Crystal	Symmetry	System	Functional	Remark	Result
NaSn₂Te₃	Immm	(103) facet	ML-r2SCAN+rVV10	-	γ_surf 0.35 J m-2
interface between Pd (111) and CaWO₄ (112) (scheelite structure)	-	-	ML-r2SCAN+rVV10 with HSE06 band edges	-	Schottky barrier to the conduction band 2.00 eV
Na₂W₅SO₁₁	C2/m	-	ML-DFT-r2SCAN	-	E_form -1.98 eV/atom
Fe₂IrGeSi	C2/m	-	ML-DFT-r2SCAN	-	shear modulus G 69 GPa
GeTl₃	Pm3̄m	(110) facet	ML-DFT-r2SCAN	-	work function 3.71 eV
a-Y₂O₃–Al₂O₃–ZrO₂ (35.3 mol% Y₂O₃, 32.8 mol% Al₂O₃, 31.9 mol% ZrO₂)	-	-	ML-r2SCAN+rVV10	a learned potential made the glass	Young's modulus 127 GPa
SnGe₂Se₂S	Cmc2₁	-	ML-r2SCAN+rVV10	-	electron band mass 0.48 mₑ
Ni2Ga3 on BAs(110)	-	-	ML-DFT-r2SCAN	-	interfacial energy σ 1.51 J m-2
amorphous Fe₇₄Sb₇P₁₉ alloy (at.%)	-	-	ML-DFT-r2SCAN	a learned potential made the glass; the modulus is about 15% above a fully relaxed glass's	Young's modulus 129 GPa
C₂H₉Ag₂N₂S₃Sb	Pc	(010) facet	ML-r2SCAN+rVV10	-	E_vac − E_VBM 5.12 eV
Pt(Be) alloy at 900 K	-	-	ML-DFT-r2SCAN	-	grain-boundary segregation free energy ΔG_seg -0.36 eV
Cd₂PdO₄	Cmmm	(010) facet	ML-r2SCAN+rVV10	-	E_vac − E_VBM 5.79 eV